Neural-network predictions for real and hypothetical materials (not first-principles results):

Task: estimate the ML-r2SCAN result for La3AlO5 (P-1).
Answer: predicted E_g 0.36 eV

Task: estimate the ML-PBEsol result for MgCr2B6 (#71).
Answer: resistivity ρ at 300 K 27.9 μΩ cm